A fitted model's guesses:

[ML-DFT (r2SCAN)] Cu3NbO2S2 (space group Cmm2) (remark: without LO-TO splitting): highest Γ-point phonon frequency = 709 cm-1
[ML-DFT (r2SCAN)] PdSb (space group P6_3/mmc), (21-30) surface: E_surf = 0.76 J/m^2
[ML-RPBE] GaPOS3 (space group P1), (-111) surface: hydrogen adsorption energy calculated with the RPBE functional = 0.41 eV
[ML-DFT (r2SCAN)] LaNiGa6 (space group P4/mmm), point defect V_Ga^×, gallium-rich environment: ΔEf = 0.98 eV
[ML-DFT (r2SCAN)] Mg4SnTi5O16 (space group Cm), (10-1) surface: E_surf = 1.12 J/m^2
[ML-DFT (r2SCAN)] Sr11Ag6Sn8Ge8 (space group P-1): estimated E_gap = 0.00 eV
[ML-r2SCAN with HSE06 band edges] ErAu on β-Ga2O3(001) (remark: this method failed a lab check; 4f levels left out): electron injection barrier = -0.14 eV
[ML-r2SCAN+rVV10 with HSE06 band edges] 1L-WSi2N4 contacted by Ti2CCl2 (remark: this method failed a lab check): electron injection barrier = 2.00 eV